# Neural-network predictions for possibly hypothetical materials (not calculations)

ML-DFT (r2SCAN) gives Ga₂SiO₅ in #2 (remark: without LO-TO splitting) a maximum zone-center phonon frequency (no LO-TO splitting) of 998 cm^-1.

ML-DFT (r2SCAN) gives GdPS4 in I41/acd (remark: without LO-TO splitting) a maximum zone-center phonon frequency (no LO-TO splitting) of 597 cm^-1.

ML-r2SCAN+rVV10 predicts that RbTlBiSbS₄ in #74 (remark: without LO-TO splitting) has a maximum zone-center phonon frequency (no LO-TO splitting) of 274 cm^-1.

ML-r2SCANh predicts that Ac₃LaTi₄O₁₄ in #4 (remark: without LO-TO splitting) has a maximum zone-center phonon frequency (no LO-TO splitting) of 826 cm^-1.

ML-DFT (r2SCAN) gives Sr₃MoO₆ in #19 (remark: without LO-TO splitting) a maximum zone-center phonon frequency (no LO-TO splitting) of 782 cm^-1.

ML-r2SCAN+U predicts that MgNi7AsO14 in P-1 (remark: without LO-TO splitting) has a maximum zone-center phonon frequency (no LO-TO splitting) of 691 cm^-1.

ML-DFT (r2SCAN) predicts that BaYCsS₃ in #63 (remark: without LO-TO splitting) has a maximum zone-center phonon frequency (no LO-TO splitting) of 294 cm^-1.

ML-DFT (r2SCAN) predicts that antiperovskite Ho₃AlC (remark: without LO-TO splitting) has a maximum zone-center phonon frequency (no LO-TO splitting) of 345 cm^-1.

ML-DFT (r2SCAN) gives Sr₂PdO₃ in #12 (remark: without LO-TO splitting) a maximum zone-center phonon frequency (no LO-TO splitting) of 579 cm^-1.

ML-r2SCAN+rVV10 predicts that Al2Te3 in I41md (remark: without LO-TO splitting) has a maximum zone-center phonon frequency (no LO-TO splitting) of 382 cm^-1.

ML-r2SCAN+rVV10 gives K2Pb2Te3 in C2/c (remark: without LO-TO splitting) a maximum zone-center phonon frequency (no LO-TO splitting) of 138 cm^-1.

ML-DFT (r2SCAN) gives Ba₃B₄O₉ in #2 (remark: without LO-TO splitting) a maximum zone-center phonon frequency (no LO-TO splitting) of 1469 cm^-1.

ML-r2SCAN+rVV10 predicts that ZnGaAlTe₄ in #70 (remark: without LO-TO splitting) has a maximum zone-center phonon frequency (no LO-TO splitting) of 329 cm^-1.

ML-r2SCAN+U gives Ra₂CeUO₆ in #225 (remark: without LO-TO splitting) a maximum zone-center phonon frequency (no LO-TO splitting) of 664 cm^-1.

ML-DFT (r2SCAN) gives BaBi₆O₄(PO₄)₄ in #2 (remark: without LO-TO splitting) a maximum zone-center phonon frequency (no LO-TO splitting) of 1078 cm^-1.

ML-r2SCAN+rVV10 gives In₇PSeS₆ in #146 (remark: without LO-TO splitting) a maximum zone-center phonon frequency (no LO-TO splitting) of 327 cm^-1.